Properties predicted by machine learning for materials that may not exist

With ML-r2SCAN meta-GGA, we obtain for ThMgAsN [#129] an effective mass of a hole (m*h) of 0.5 m₀.

Calculations on Hf3Ni on amorphous HfO2 with ML-r2SCAN meta-GGA (remark: a learned potential made the glass; this method failed a lab check) yield a metal gate effective work function of 3.5 eV.

With ML-r2SCAN meta-GGA, we obtain for the calcium niobium oxide CaNb2O4 [#57] a static εr of 12.

Calculations on the RhSn2/ZnO (10-10) interface with ML-r2SCAN meta-GGA yield a specific interface energy γi of 1.1 J/m2.

With ML-r2SCAN with HSE06 band edges, we obtain for the C49-TiSi2/ZnO (0001) interface (remark: this method failed a lab check) an n-type barrier height of -0.8 eV.

With ML-r2SCAN+rVV10, we obtain for amorphous Nb46B43Cu11 oxide (remark: a learned potential made the glass) a Young's modulus of 57 GPa.

With an ML model of the study of adsorption in HSE06 (starting from r2SCAN's structures), we obtain for the (011) face of Mn-Ru-In compound MnRuIn2 [#31] a CO adsorption energy (HSE06) of -1.9 eV.

With ML-r2SCAN with HSE06 band edges, we obtain for CaAu5 on ZnO(0001) (remark: this method failed a lab check) an n-type barrier height of -0.2 eV.

Calculations on a vacant Ca site (VCa) in calcium monotelluride [#160] (at the chemical potential limit most favorable to the defect) with ML-r2SCAN+rVV10 with HSE06 band edges (remark: further charges may be stable) yield a formation energy with the Fermi level at midgap of 0.5 eV.

With ML-r2SCAN+rVV10, we obtain for glassy Sb-Se-Te (31 at.% Se and 22 at.% Te, balance Sb) (remark: a learned potential made the glass) a ΔEf of -0.1 eV/atom.

Calculations on the mercury beryllium arsenide HgBe2As2 [#7] with ML-r2SCAN meta-GGA yield an isotope-pure κph at room temperature, averaged over directions (BTE, r2SCAN) of 2.5 W m-1 K-1.

With ML-r2SCAN+rVV10, we obtain for a M-LiTa3O8 (010)/monoclinic Te2O5 (100) stack, lattice match 3 (remark: this method failed a lab check) an interface separation energy of 1.4 J/m2.

Calculations on the (11-20) face of scandium beryllium aluminum carbide ScBeAlC2 [#156] with ML-r2SCAN meta-GGA yield a surface formation energy of 2.3 J/m2.

Calculations on R-3m Bi(0001) on P42/mnm FeGa3(101), fit 2 with ML-r2SCAN+rVV10 (remark: this method failed a lab check) yield an interface separation energy of 1.1 J/m2.

Calculations on the Ba0.5Ca0.5ZrO3/La0.5Bi0.5In0.5Y0.5O3 heterojunction (substrate: BaZrO3(001)) with an ML model of a dielectric-dependent hybrid + SOC (remark: this method failed a lab check) yield a valence band lineup (Ba0.5Ca0.5ZrO3 measured from La0.5Bi0.5In0.5Y0.5O3) of -1.0 eV.

Calculations on Ca3Cu2Ga7 [R-3m] with ML-r2SCAN meta-GGA yield a ħω_p of 5.5 eV.

Calculations on CaAg2Ir2Pt8O2 [#157] with ML-r2SCAN+rVV10 yield a shear modulus of 67 GPa.

With ML-r2SCAN+rVV10 with HSE06 band edges, we obtain for a Sc substitutional on Ag (ScAg) in silver indium calcium selenide AgInCaSe4 [#82] (at the chemical potential limit most favorable to the defect) (remark: further charges may be stable) a formation energy with the Fermi level at midgap of 1.6 eV.

Calculations on Fr4Sr3Ca6Ag2Bi8 [#1] with ML-r2SCAN+rVV10 yield an effective mass of a hole (m*h) of 1.0 m₀.

With an ML model of an optimally tuned hybrid with spin-orbit coupling, we obtain for Cu9Ag8RuSe7Cl7F8 [#5] an estimated energy gap of 1.3 eV.

With ML-r2SCAN+rVV10, we obtain for bilayer Lu2CCl2 (remark: this method failed a lab check) a separation work of 0.24 J/m2.

Calculations on the strontium bismuth rhodium fluoride Sr2BiRhF12 [#166] with ML-r2SCAN+rVV10 yield a formation energy from the elements of -2.8 eV/atom.

Calculations on the francium copper gallium telluride Fr4CuGaTe4 [#1] with ML-r2SCAN+rVV10 yield a formation energy from the elements of -0.9 eV/atom.

Calculations on GaAs0.875P0.125/AlAs on Al0.5625Ga0.4375As(001) with ML-HSE06 + SOC (remark: this method failed a lab check) yield a conduction band lineup (AlAs measured from GaAs0.875P0.125) of 0.0 eV.